Estimated by a model fitted to DFT

At the ML-predicted HSE06 level, Lu on Zr's site next to Sc on Zr's site in monoclinic ZrO2 (space group P21/c) shows a binding energy (positive if they attract) (Lu_Zr(-1) + Sc_Zr(-1) → Lu_Zr–Sc_Zr(-2)) of -0.15 eV.
At the surrogate HSE06 level, a vacancy of O next to interstitial K in monoclinic HfO2 (remark: shallow levels aren't counted) shows a transition level above valence band (+2/+1) of 3.51 eV.